At the ML-DFT-r2SCAN level, ScMnB4 [Pbam] shows a plasma energy ħω_p of 2.1 eV.
According to ML-DFT-r2SCAN, Fr3N3O3Si2Zr [No. 5] has an ion-clamped dielectric constant (r²SCAN) of 3.9.
At the ML-r²SCAN+rVV10 level, Ge4In5Te91 glass (remark: a learned potential made the glass) shows a volumetric mass density of 5.7 g cm⁻³.
According to ML-DFT-r2SCAN, Mn2Al2RuPbO11 [Pm] has a K0 of 188 GPa.